# Properties predicted by machine learning for real and hypothetical materials

Crystal & Method & Remark & Conduction offset (film less substrate) [eV] \\
\hline
CdSnAs2 (110) [I-42d] deposited on CaO (100) [Fm-3m] & ML-r²SCAN+rVV10 with HSE06 band edges & - & -3.41 \\
Sr3SiO (100) [Pnma] deposited on Cu2O (110) [Pn-3m], lattice match 2 & ML-r²SCAN+rVV10 with HSE06 band edges & - & 0.23 \\
InAs (111)A [F-43m] deposited on Bi2GeTe4 (0001) [R-3m] & ML-r²SCAN+rVV10 with HSE06 band edges & - & 0.59 \\
HgF2 (110) [Fm-3m] deposited on PbCl2 (100) [Pnma] & ML-r²SCAN+rVV10 with HSE06 band edges & - & -2.64 \\
Ba3In2O6 (001) [I4/mmm] deposited on BaMgF4 (010) [Cmc21] & ML-r²SCAN+rVV10 with HSE06 band edges & - & -3.08 \\
Y2GeO5 (10-1) [C2/c] deposited on RbLuSe2 (0001) [R-3m] & ML-r²SCAN+rVV10 with HSE06 band edges & - & -1.81 \\
GeSe (001) [Pnma] deposited on Cu2O (110) [Pn-3m] & ML-r²SCAN+rVV10 with HSE06 band edges & - & -0.51 \\
MgAl2O4 (110) [Fd-3m] deposited on MoO3 (100) [Pnma] & ML-r²SCAN+rVV10 with HSE06 band edges & - & 5.47 \\
MgTe2O5 (001) [Pbcn] deposited on Y3TaO7 (010) [C2221], lattice match 2 & ML-r²SCAN+rVV10 with HSE06 band edges & - & -0.76 \\
Si3Ge (110) [P-4m2] [diamond structure (100)] deposited on CuCl (110) [F-43m] & ML-r²SCAN+rVV10 with HSE06 band edges & - & -0.80 \\
GeSe (100) [Pnma] deposited on NaHoS2 (0001) [R-3m] & ML-r²SCAN+rVV10 with HSE06 band edges & 4f levels left out & -2.13 \\
CaF2 (110) [Fm-3m] deposited on Al2O3 (100) [C2/m] & ML-r²SCAN+rVV10 with HSE06 band edges & - & 0.33 \\
CaF2 (111) [Fm-3m] deposited on NaTmS2 (0001) [R-3m] & ML-r²SCAN+rVV10 with HSE06 band edges & 4f levels left out & 1.18 \\
Ca3SiO (100) [Pnma] deposited on ZrOS (110) [P213] & ML-r²SCAN+rVV10 with HSE06 band edges & - & 0.31 \\
Xe (100) [Fm-3m] deposited on In2O3 (100) [Ia-3] & ML-r²SCAN+rVV10 with HSE06 band edges & - & 3.56 \\
CdTe (111)B [F-43m] deposited on Rb2PtCl6 (100) [Fm-3m] & ML-r²SCAN+rVV10 with HSE06 band edges & - & 0.48 \\
BaAu2P4 (111) [Fddd] deposited on GeSe (100) [Pnma] & ML-r²SCAN+rVV10 with HSE06 band edges & - & -0.33 \\
ZnS (110) [F-43m] deposited on AgInS2 (110) [I-42d] & ML-r²SCAN+rVV10 with HSE06 band edges & - & 1.53 \\
Fm-3m Rb2O(111) on Pm-3m BaSnO3(100), fit 2 & ML-r²SCAN+rVV10 with HSE06 band edges & - & 2.00 \\
I41/a CaWO4(001) on P4mm BaTiO3(100) & ML-r²SCAN+rVV10 with HSE06 band edges & - & 0.84 \\
P63/mmc Sc2O2S(0001) on I-42d CuGaS2(110) & ML-r²SCAN+rVV10 with HSE06 band edges & - & 0.12 \\
LaYO3 (001) [Pnma] deposited on InSe (0001) [P63/mmc] & ML-r²SCAN+rVV10 with HSE06 band edges & - & 4.83 \\
CaF2 (111) [Fm-3m] deposited on HfO2 (100) [P42/nmc] & ML-r²SCAN+rVV10 with HSE06 band edges & - & 0.47 \\
ZnSe (110) [F-43m] deposited on CaMg2N2 (0001) [P-3m1] & ML-r²SCAN+rVV10 with HSE06 band edges & - & -1.76 \\